Estimates for ideal, clean interfaces

Imm2 Cu2SnTe3(010) on Cccm SrGa2Te4(010) by estimated r²SCAN+rVV10 (remark: this method failed a lab check: work of separation) -> work of separation 0.4 J/m²
Be(0001) on a SnO(001) substrate by estimated r²SCAN+rVV10 (remark: this method failed a lab check: a work of adhesion's change between two substrates) -> work of separation 0.5 J/m²
orthorhombic NiB(010)/hexagonal MoP(10-11) stack by estimated r²SCAN+rVV10 -> work of separation 3.4 J/m²
tetragonal TaTe4(110)/tetragonal CoPt(101) stack by estimated r²SCAN+rVV10 -> work of separation 1.4 J/m²
cubic LaH2(110)/orthorhombic BaPdS2(010) stack by estimated r²SCAN+rVV10 (remark: this method failed a lab check: work of separation) -> work of separation 1.4 J/m²
hexagonal ZrB2(11-20)/cubic Rh(111) stack by estimated r²SCAN+rVV10 -> work of separation 5.1 J/m²
hexagonal WS2(0001)/tetragonal PbTiO3(100) stack by estimated r²SCAN+rVV10 -> work of separation 0.5 J/m²
I4/mmm In(101) on Pm-3m TmAu(100) by estimated r²SCAN+rVV10 -> work of separation 2.2 J/m²
monoclinic Ni3Sn4(20-1)/tetragonal CaZnF4(001) stack by estimated r²SCAN+rVV10 (remark: this method failed a lab check: work of separation) -> work of separation 0.4 J/m²
cubic SnTe(100)/tetragonal PbClF(001) stack by estimated r²SCAN+rVV10 -> work of separation 0.2 J/m²
tetragonal CoPt(100)/orthorhombic Sr2GeSe4(100) stack by estimated r²SCAN+rVV10 (remark: this method failed a lab check: work of separation) -> work of separation 1.6 J/m²
orthorhombic Te2SO7(010)/rhombohedral LaCuO2(01-12) stack by estimated r²SCAN+rVV10 -> work of separation 0.3 J/m²
hexagonal MoP(10-10)/hexagonal Nb2GaC(0001) stack by estimated r²SCAN+rVV10 -> work of separation 4.7 J/m²
Pm-3m ScPt3(110) on F-43m YPtSb(110) by estimated r²SCAN+rVV10 (remark: this method failed a lab check: work of separation) -> work of separation 3.1 J/m²
Pnma NiSi(001) on Fm-3m MgSe(100) by estimated r²SCAN+rVV10 (remark: this method failed a lab check: work of separation) -> work of separation 0.7 J/m²
hexagonal PtSn(10-10)/cubic SrS(100) stack by estimated r²SCAN+rVV10 (remark: this method failed a lab check: work of separation) -> work of separation 0.9 J/m²
Pt3Sn(111) on an Al-terminated Ta2AlC(0001) substrate by estimated r²SCAN+rVV10 (remark: this method has passed no lab check, and failed one on pairs that react) -> work of separation 3.9 J/m²
Rh(001) on a TiC(110) substrate by estimated r²SCAN+rVV10 (remark: this method has passed no lab check, and failed one on pairs that react) -> work of separation 5.4 J/m²
hexagonal Co(10-10)/tetragonal LaCuOSe(101) stack by estimated r²SCAN+rVV10 (remark: this method failed a lab check: work of separation) -> work of separation 1.8 J/m²
cubic Rh2P(111)/rhombohedral Sb2Te2Se(0001) stack by estimated r²SCAN+rVV10 (remark: this method failed a lab check: work of separation) -> work of separation 1 J/m²
hexagonal ZrNi3(10-10)/cubic CeO2(111) stack by estimated r²SCAN+rVV10 (remark: this method failed a lab check: work of separation) -> work of separation 2.2 J/m²
cubic PdSb2(110)/cubic TlCl(110) stack by estimated r²SCAN+rVV10 (remark: this method failed a lab check: work of separation) -> work of separation 0.6 J/m²
orthorhombic PtSi(101)/tetragonal Ba2PbO4(110) stack by estimated r²SCAN+rVV10 (remark: this method failed a lab check: work of separation) -> work of separation 1.8 J/m²
cubic LaRu2(110)/hexagonal ZrTe(10-10) stack by estimated r²SCAN+rVV10 -> work of separation 1.9 J/m²